# ML estimates for known or invented materials

With ML-HSE06, we obtain for Ag5Pd2F10 (space group P4322) a predicted band gap of 1.42 eV. With ML-HSE06, we obtain for SnCdZnRb2Te5 (space group Imm2, #44) a predicted band gap of 1.27 eV. With ML-HSE06, we obtain for PaAsTe (space group P2_1/m, #11) a predicted band gap of 0.05 eV. With ML-HSE06, we obtain for Au6Cu2TlCs2 (space group C2/m, #12) a predicted band gap of 0.00 eV.